Approximate values: calculated results with some random noise added.

Modelling a LaAlO3(110) [Pm-3m]/Ge2Sb2Te5(0001) [P-3m1] heterostructure with approximate r2SCAN+rVV10 with HSE06 band edges, one finds that the valence band lineup (LaAlO3 measured from Ge2Sb2Te5) is -2.2 eV.
Turning to a bilayer with GaS on top of SnSe, the approximate r2SCAN+rVV10 with HSE06 band edges conduction band lineup (GaS measured from SnSe) amounts to -0.9 eV.
Modelling ZrW2 on ZnO(0001) (remark: this method failed its lab check) with approximate r2SCAN with HSE06 band edges, one finds that the n-type SBH is about -1.58 eV.
For the Al–P complex (Al(Ga)–P(N)) in GaN, the E_rel (lowest found at r = 4.54 Å, q = 0, zero at the nearest pair) at the approximate r²SCAN level of theory is about -0.33 eV.
With the approximate r2SCAN (Ansatz, on a learned potential's structure, mesh ang: 32) functional, the segregation energy per defect for a Σ5(210) GB in Cu with S substituted at the compressed site works out to about -1.01 eV.
Estimated [1 1 0] migration barrier for vacancy-assisted diffusion of substitutional Zr on Ge sites in rutile GeO2 (P42/mnm, q=-4) (approximate HSE06): about 2.8 eV.
The approximate HSE06 functional places the energy of the highest saddle point for an impurity jump for vacancy-assisted diffusion of substitutional S on O sites in tetragonal SnO (P4/nmm, q=+2) at 0.44 eV.
Next is Al on Zr's site next to F on O's site in HfZrO4 (Pc, an ordered alloy), where approximate HSE06 puts the pairing energy (> 0 is attractive) for Al(Zr) (q = 0) + F(O) (q = +1) -> (Al(Zr)–F(O)) (q = +1) at about 0.23 eV.
Turning to H migration by the interstitial mechanism in C (Fd-3m, diamond-cubic, charge -1), the approximate r²SCAN 3D migration energy barrier Em amounts to 2.13 eV.
Within approximate r²SCAN, the E_rel (lowest found at r = 3.08 Å, q = +1, zero at the nearest pair) for S on N's site next to Y on Al's site in wurtzite AlN (P63mc) comes to about -0.76 eV.
Note that the approximate r2SCAN+rVV10 with HSE06 band edges valence band lineup (AlInAs2 measured from NiFe2O4) for an AlInAs2(112) [P-4m2] [zincblende (110)]/NiFe2O4(100) [Imma] [spinel (110)] heterostructure is 1.4 eV.
Approximate r²SCAN puts the energy of segregation to the interface from within In0.5Al0.5As for S_As at the In0.5Al0.5As/In0.5Ga0.5As(001) interface (sheet concentration of 1.44×10¹⁴ atoms/cm²) at about -0.05 eV.
With exchange and correlation described by approximate r²SCAN, the pairing energy (> 0 is attractive) for S(N) (q = 0) + S(N) (q = 0) -> (S(N)–S(N)) (q = 0) for the S–S complex (S(N)–S(N)) in AlN is -0.56 eV.
In approximate HSE06, the pairing energy (> 0 is attractive) for neutral defects associated with the N–Sn complex (N(O)–Sn(Si)) in alpha-quartz SiO2 (P3221) is about 0.07 eV.
